ML-HSE gives orthorhombic Nb28In3IrI48 in Ima2 an estimated band-gap energy of 1.09 eV.

ML-GW (G0W0@r2SCAN) gives rhombohedral LiTmO2 in R-3m (remark: 4f levels left out) an estimated band-gap energy of 7.08 eV.

ML-HSE predicts that monoclinic V3GaFeIrRh8 in P2 has an estimated band-gap energy of 0.00 eV.

ML-HSE predicts that triclinic Al10Sn15O44 in P1 has an estimated band-gap energy of 2.98 eV.

ML-HSE predicts that orthorhombic Rb2KAuO2 in Pnnm has an estimated band-gap energy of 3.20 eV.

ML-HSEsol predicts that monoclinic BaMg30BSe32 in Cm has an estimated band-gap energy of 1.42 eV.

ML-HSE predicts that monoclinic CoRu2Cu3 in P2_1/m has an estimated band-gap energy of 0.00 eV.

ML-HSE predicts that rhombohedral Cs4SrI6 in R-3c has an estimated band-gap energy of 4.89 eV.

ML-HSE predicts that monoclinic Th8Ni10Mn3N8O10 in P2_1/c has an estimated band-gap energy of 0.00 eV.

ML-HSE predicts that monoclinic MgZn3Cd3HgTe8 in Pm has an estimated band-gap energy of 1.69 eV.

ML-HSE gives orthorhombic K2AmBr5 in Pnma an estimated band-gap energy of 2.30 eV.

ML-HSE gives orthorhombic Ba4Mn2PtO10 in Cmce an estimated band-gap energy of 3.29 eV.

ML-G0W0 with spin-orbit coupling predicts that tetragonal ZnGa2Te4 in I-4 has an estimated band-gap energy of 1.83 eV.

ML-HSE gives tetragonal CePu4O10 in I4/mmm an estimated band-gap energy of 2.39 eV.

ML-GW (G0W0@r2SCAN) gives triclinic KMo2SbO8 in P-1 an estimated band-gap energy of 4.62 eV.

ML-HSE predicts that GdSn23O47F in Amm2 has an estimated band-gap energy of 2.68 eV.

ML-HSE predicts that tetragonal ZnGa2Se4 in I-42m has an estimated band-gap energy of 2.14 eV.

ML-HSE predicts that orthorhombic RuPtAl in Fdd2 has an estimated band-gap energy of 0.00 eV.

ML-GW (G0W0@r2SCAN) gives WTeO6 in Amm2 an estimated band-gap energy of 3.40 eV.

ML-HSE gives monoclinic H28C17N12O4 in P2_1 an estimated band-gap energy of 4.70 eV.

ML-HSE gives triclinic LiTlRuBr6 in P-1 an estimated band-gap energy of 1.30 eV.

ML-HSE gives orthorhombic Rb2BaCeS4 in Imma an estimated band-gap energy of 2.10 eV.

ML-HSE gives triclinic K3Rb3Na3Li3P4 in P-1 an estimated band-gap energy of 1.29 eV.

ML-G0W0 with spin-orbit coupling predicts that monoclinic BeGa2Te4S in Pm has an estimated band-gap energy of 1.18 eV.

ML-HSE06 with spin-orbit coupling predicts that tetragonal Zr10Ag3Ge3Sb3Te25 in I-4m2 has an estimated band-gap energy of 0.00 eV.

ML-HSE gives monoclinic W3Se10 in C2 an estimated band-gap energy of 1.69 eV.

ML-HSE predicts that orthorhombic MgBeF4 in Cmcm has an estimated band-gap energy of 9.77 eV.

ML-GW (G0W0@r2SCAN) predicts that orthorhombic CaV2O6 in Pbcn has an estimated band-gap energy of 4.12 eV.

ML-HSE gives orthorhombic Ce3PtZrO9 in Fmmm an estimated band-gap energy of 1.92 eV.

ML-HSE gives monoclinic FeRhO2(SO4) in P2_1 an estimated band-gap energy of 2.26 eV.

ML-HSE predicts that orthorhombic Ca3Ga2TiO8 in Cmce has an estimated band-gap energy of 4.33 eV.

ML-HSE predicts that orthorhombic Ba35PtO36 in Amm2 has an estimated band-gap energy of 2.96 eV.